Crystal, Symmetry, System, Functional, Electron work function [eV]
monoclinic SrPdGa11(112) surface, C2/m, -, ML-r2SCAN, 4.0
rhombohedral V2IrN(0001) surface, R3m, -, ML-r²SCAN+rVV10, 5.3
tetragonal PtGa(001) surface, P4/mmm, -, ML-r2SCAN, 4.2
orthorhombic Sc3PSe2(110) surface, Immm, -, ML-r2SCAN, 3.0
triclinic TaTiGaPd2C2(100) surface, P1, -, ML-r2SCAN, 4.5
tetragonal Co5Fe3(112) surface, P4/mmm, -, ML-r2SCAN, 4.5
Sc2NbSn, P42/mmc, (001) surface, ML-r2SCAN, 3.5
orthorhombic Si3GePt12(110) surface, Cmce, -, ML-r2SCAN, 5.1
Y5N3S2, R-3m, (10-17) surface, ML-r2SCAN, 2.5
orthorhombic Y2ScSe4(101) surface, Imma, -, ML-r²SCAN+rVV10, 3.4
rhombohedral Rh3B2(10-11) surface, R-3c, -, ML-r2SCAN, 4.8
orthorhombic Pt2Al3Ga(011) surface, Pmma, -, ML-r2SCAN, 4.3
monoclinic La4Ru2Cu(100) surface, Cm, -, ML-r2SCAN, 2.5
MoIn2B4, Immm, (110) surface, ML-r2SCAN, 4.3
monoclinic Pd4Au3(31-1) surface, C2/c, -, ML-RPBE, 5.1
monoclinic ZrTaPt4(110) surface, C2/m, -, ML-r2SCAN, 4.6